ML estimates for known or invented materials (not calculations)

(1-10) CaSmGa3O7 surface (#2); ML-r²SCAN; surface energy per unit area: 1.15 J/m²
Rb2Rh2(SeO3)(TeO3)I4 (#11), temperature: 300; ML-r²SCAN; mean κ_lat at 300 K with no phonon–isotope scattering (r2SCAN phonon BTE): 0.60 W/(m K)